Compound  Symmetry  Case  Theory  Remark  Result
ThRh<sub>2</sub>As  No. 14  (1 3 0) facet  an ML model of the study of adsorption in HSE06+D4 (starting from r2SCAN+rVV10's structures)  -  adsorption energy of C by HSE06+D4 2.4 eV
Os/CdSe(000-1) Schottky contact  -  -  ML-DFT-r2SCAN  -  interface energy 1.9 J/m²
sulfur dioxide (SO<sub>2</sub>)  No. 121  (1 0 1) facet  ML-r2SCAN+rVV10  -  ionization potential 8.1 eV
interface of SrHf<sub>0.75</sub>Sn<sub>0.25</sub>O<sub>3</sub> with PbZrO<sub>3</sub>, strained to PbHfO<sub>3</sub> (001)  -  -  an ML model of a dielectric-dependent hybrid+SOC  this method failed a lab check  hole barrier from the first layer into the second -1.4 eV
BaCd2WN4  I-42m  -  ML-DFT-r2SCAN  -  mean lattice thermal conductivity with one isotope of each element at 300 K by the Boltzmann equation in r2SCAN 5 W/(m K)
Ti<sub>7</sub>MoN<sub>8</sub>  No. 225  N vacancy hopping, path: the easiest  ML-r2SCAN on a learned potential's paths  -  migration barrier 3.4 eV
Mg3BeGa8S16  P-421m  -  ML-DFT-r2SCAN  -  bulk modulus 57 GPa
PbF<sub>2</sub>(110)/CuPd(110) interface  -  -  ML-r2SCAN+rVV10 with HSE06 band edges  -  electron barrier 2.7 eV
Ba<sub>10</sub>Ta<sub>4</sub>O<sub>3</sub>  No. 139  -  ML-r2SCAN+rVV10, quasi-harmonic to first order  -  mean linear thermal expansion at 300 K by r2SCAN 14 10⁻⁶/K
KBa<sub>3</sub>Sn<sub>2</sub>TaO<sub>10</sub>  No. 107  Ba vacancy  ML-DFT-HSE06  further charges may be stable  transition level above valence band (+1/0) 0.5 eV
Na<sub>2</sub>PaF<sub>7</sub>  No. 15  -  ML-DFT-r2SCAN  -  hole mass 10 m_e
P2TiAl  Fm-3m  -  ML-DFT-r2SCAN  -  resistivity at 300 K 24 μΩ cm